Surrogate-model predictions for known or invented materials (not simulated directly):

[ML-DFT (r2SCAN)] SrFeO3 (Pnma), (001) surface: work function φ = 5.53 eV
[ML-r2SCAN+rVV10] Sn3Nb4 (R-3m), (10-11) surface: work function φ = 4.52 eV
[ML-DFT (r2SCAN)] Ag3BiH (Pm-3m), (221) surface: work function φ = 4.36 eV
[ML-DFT (r2SCAN)] CaTh2H6 (P-3m1), (0001) surface: work function φ = 2.40 eV